All values below are estimates from a machine-learned model of what the named method would give, not calculations or measurements. Some random noise has been added.

[ML-HSE06] The binding energy for neutral defects (positive if bound) for the Pd_Ge-Au_i complex in zinc-blende SiGe (an ordered alloy) is 2.29 eV.
For the defect in Si made by adding one C atom in an interstitial position to a vacant site bordered by two Bi in substitutional positions, the ML-HSE06 interstitial binding energy (relative to the existing neutral cluster and a distant neutral interstitial, positive if bound) is 3.3 eV.
The best-site segregation energy obtained with ML-r²SCAN for VN on Si (110) with substitutional N at the interface (remark: an idealized interface) is -1.8 eV.
For reference, the ML-r²SCAN work of separation (relaxed, with the impurity staying on whichever surface gives the lower energy) for the interface between NiAl (110) and VSi2 (11-21) containing 4.8 atoms of B per square nanometre (remark: not checked against measurements) is 2.3 J m-2.
Within ML-r²SCAN, the segregation energy (dopant energy at the best interface site minus that inside the semiconductor) for the In-on-Si substitution sitting between the Ta5Si3 film and the Si (111) surface (remark: an idealized interface) comes to -1.14 eV.
For H at an interstitial site at the Si (111) face beneath a layer of Cd (remark: an idealized interface), the ML-r²SCAN interfacial segregation energy is -1.1 eV.
Estimated binding energy (positive if they attract) (between neutral defects) for the $\mathrm{F_{i}}$–$\mathrm{Cl_{i}}$ complex in hexagonal La$_{2}$O$_{3}$ (ML-HSE06): 1.3 eV.
ML-r²SCAN puts the relaxed film-substrate work of separation for the Nb (110)-on-Pb-terminated PbTiO3 (100) interface carrying S at 3.1 atoms per nm² (remark: not checked against measurements) at about 0.08 J m-2.
If ML-HSE06 is used for the Ta–Na complex (Taᵢ–Naᵢ) in anatase (titania), the resulting binding energy (positive if they attract) (between neutral defects) is 0.41 eV.
In the case of N substituting for Ge at the boundary between Ge (110) and a film of TaSi2 (remark: an idealized interface), the solute segregation energy (energy with the dopant at its preferred interface site less that with it in the semiconductor) from ML-r²SCAN is -2.3 eV.
Property: interface segregation energy (referenced to the dopant inside the semiconductor, negative if the best interface site attracts it); system: substitutional Ge on the Si site at the Rh2Sb/Si (110) interface (remark: an idealized interface); ML-r²SCAN value: about -0.14 eV.
Here the relaxed adhesion energy (work per area to split the interface, minimized over which surface keeps the impurity) for the Li (110)-on-ZrN (001) interface carrying 12.4 H atoms per square nanometre (remark: not checked against measurements) is given by ML-r²SCAN as 1.6 J m-2.
The work of adhesion (energy per area to part the interface into relaxed surfaces, leaving the impurity where the energy is lower) obtained with ML-r²SCAN for the interface between Mo (110) and rock salt-type TaN (001) containing 5.2e14 Zr atoms per square centimetre (remark: not checked against measurements) is 1.9 J m-2.
